Output of a DFT surrogate for real and hypothetical materials (not calculations)

- K2CdGeBr6 in R3: ML-hybrid DFT (HSE06) estimated band gap 2.56 eV
- Ga1 N2 Nb1 in #194: ML-GW (G0W0@r2SCAN) estimated band gap 0.76 eV